A fitted model's guesses

* Si0.09375Ge0.90625/Si0.90625Sn0.09375, pseudomorphic on GaAs(001): ML-HSE06+SOC (remark: this method failed a lab check) band offset VBM(Si0.09375Ge0.90625) − VBM(Si0.90625Sn0.09375) 0.4 eV
* In0.75Ga0.25P/Hg0.375Cd0.625S, pseudomorphic on InP(001): ML-HSE06+SOC (remark: this method failed a lab check) band offset VBM(In0.75Ga0.25P) − VBM(Hg0.375Cd0.625S) 0.6 eV
* GaAs0.125P0.625Sb0.25/In0.25Ga0.75As0.6875P0.3125 on In0.625Ga0.375P(110): ML-HSE06+SOC (remark: this method failed a lab check) band offset VBM(GaAs0.125P0.625Sb0.25) − VBM(In0.25Ga0.75As0.6875P0.3125) 0.2 eV
* In0.6875Ga0.3125As0.1875P0.8125/Al0.375Ga0.625P, pseudomorphic on InP(001): ML-HSE06+SOC (remark: this method failed a lab check) band offset VBM(In0.6875Ga0.3125As0.1875P0.8125) − VBM(Al0.375Ga0.625P) 0.0 eV
* InAs0.5625P0.4375/In0.8125Al0.1875P, pseudomorphic on Al0.625Ga0.375Sb(001): ML-HSE06+SOC (remark: this method failed a lab check) band offset VBM(InAs0.5625P0.4375) − VBM(In0.8125Al0.1875P) 0.1 eV
* Hg0.5625Zn0.3125Cd0.125S0.125Se0.875/Al0.6875Ga0.3125As0.5625Sb0.4375, pseudomorphic on InP(001): ML-HSE06+SOC (remark: this method failed a lab check) band offset VBM(Hg0.5625Zn0.3125Cd0.125S0.125Se0.875) − VBM(Al0.6875Ga0.3125As0.5625Sb0.4375) -0.5 eV
* In0.5Al0.5As/In0.4375Al0.0625Ga0.5As0.875Sb0.125 on InAs0.8125P0.1875(110): ML-HSE06+SOC (remark: this method failed a lab check) band offset VBM(In0.5Al0.5As) − VBM(In0.4375Al0.0625Ga0.5As0.875Sb0.125) -0.4 eV
* In0.6875Ga0.3125As/Al0.5Ga0.5As0.75Sb0.25, pseudomorphic on GaAs0.5Sb0.5(001): ML-HSE06+SOC (remark: this method failed a lab check) band offset VBM(In0.6875Ga0.3125As) − VBM(Al0.5Ga0.5As0.75Sb0.25) 0.0 eV
* Hg0.25Mg0.75S0.6875Te0.3125/Zn0.5625Cd0.3125Mg0.125Se, pseudomorphic on InP(001): ML-HSE06+SOC (remark: this method failed a lab check) band offset VBM(Hg0.25Mg0.75S0.6875Te0.3125) − VBM(Zn0.5625Cd0.3125Mg0.125Se) 0.2 eV
* Zn0.3125Cd0.6875S0.4375Te0.5625/In0.3125Al0.6875As0.25Sb0.75, pseudomorphic on In0.75Al0.25As(001): ML-HSE06+SOC (remark: this method failed a lab check) band offset VBM(Zn0.3125Cd0.6875S0.4375Te0.5625) − VBM(In0.3125Al0.6875As0.25Sb0.75) -0.8 eV
* GaAs0.9375Sb0.0625/Zn0.875Cd0.125S0.5Se0.3125Te0.1875, pseudomorphic on In0.8125Ga0.1875P(001): ML-HSE06+SOC (remark: this method failed a lab check) band offset VBM(GaAs0.9375Sb0.0625) − VBM(Zn0.875Cd0.125S0.5Se0.3125Te0.1875) 0.8 eV
* In0.5625Ga0.4375As/In0.0625Al0.75Ga0.1875As on GaAs(001): ML-HSE06+SOC (remark: this method failed a lab check) band offset VBM(In0.5625Ga0.4375As) − VBM(In0.0625Al0.75Ga0.1875As) 0.6 eV